# A fitted model's guesses for real and hypothetical materials

ML-r2SCAN+rVV10 run on EuK4P2S8 (Ibam) finished: electron effective mass m* = 1.7 m0
ML-r2SCAN+rVV10 run on Y2MnZnBi (P-1) finished: formation energy from the elements = -0.5 eV/atom
ML-r²SCAN run on Cu4InGa (F-43m) finished: ρ(300 K) = 9 uOhm cm
ML-r2SCAN with hybrid band edges run on amorphous Zr0.6Mg0.4O1.6 on monolayer MoS2 (remark: a learned potential made the glass; this method failed a lab check) finished: ΔE_c (barrier for electrons) = 2.6 eV